At the ML-r2SCAN+rVV10 level, AgBe2AlTe4 (I-42m) shows an average LTC at 300 K excluding isotope scattering, from r2SCAN Boltzmann transport calculations of 7.0 W/(m·K).
According to ML-DFT (r2SCAN), Al22TiCsN15O13 (C2/m) (temperature: 300) has an average LTC at 300 K excluding isotope scattering, from r2SCAN Boltzmann transport calculations of 24.2 W/(m·K).